Approximate values: calculated results with some random noise added.

Approximate r2SCAN meta-GGA predicts the vacancy formation energy for diffusion of the Ge_Pt-V_Pt complex in Pt (platinum) (Fm-3m, no. 225, fcc) to be about 0.8 eV.
In the approximate r2SCAN meta-GGA description of diffusion of the Mn_Au-V_Au complex in Au (gold) (Fm-3m, no. 225, fcc), the vacancy formation energy is about 0.27 eV.
Q: What is the approximate r2SCAN meta-GGA vacancy formation energy for diffusion of the Si_Ta-V_Ta complex in Ta (tantalum) (Im-3m, no. 229, bcc)? A: 3.62 eV.
For vacancy-mediated vanadium diffusion on the Ag sublattice in Ag (silver) (Fm-3m, no. 225, fcc), we find the approximate r2SCAN meta-GGA vacancy formation energy to be 1.11 eV.
Next is diffusion of the Mo_W-V_W complex in W (tungsten) (Im-3m, no. 229, bcc), where approximate r2SCAN meta-GGA puts the vacancy formation energy at about 3.7 eV.
Going by approximate r2SCAN meta-GGA, the vacancy formation energy for Pd migration by the vacancy mechanism in Ag (Fm-3m, fcc, on Ag's site, paired with a vacancy of Ag) should be about 0.8 eV.
Turning to diffusion of the Ag_Cu-V_Cu complex in Cu (copper) (Fm-3m, no. 225, fcc), the approximate r2SCAN meta-GGA vacancy formation energy amounts to 1.6 eV.
Note that the approximate r2SCAN meta-GGA vacancy formation energy for diffusion of the Re_Nb-V_Nb complex in Nb (niobium) (Im-3m, no. 229, bcc) is 2.3 eV.
With the approximate r2SCAN meta-GGA functional, the vacancy formation energy for diffusion of the Mo_Rh-V_Rh complex in Rh (rhodium) (Fm-3m, no. 225, fcc) works out to about 1.8 eV.
Entry for vacancy-mediated vanadium diffusion on the Rh sublattice in Rh (rhodium) (Fm-3m, no. 225, fcc): approximate r2SCAN meta-GGA vacancy formation energy = about 1.73 eV.
For the vacancy formation energy of diffusion of the Ti_Ru-V_Ru complex in Ru (ruthenium) (P63/mmc, no. 194, hcp), approximate r2SCAN meta-GGA yields 2.7 eV.
Estimated vacancy formation energy for vacancy-mediated vanadium diffusion on the Ta sublattice in Ta (tantalum) (Im-3m, no. 229, bcc) (approximate r2SCAN meta-GGA): 3.4 eV.
For the vacancy formation energy for diffusion of the Au_Al-V_Al complex in Al (aluminum) (Fm-3m, no. 225, fcc), the approximate r2SCAN meta-GGA value is about 1.29 eV.
